Formula, Symmetry, Functional, Predicted band gap [eV]
Mg₂Ge₂As₃P, No. 5, ML-G0W0 with spin-orbit coupling, 1.88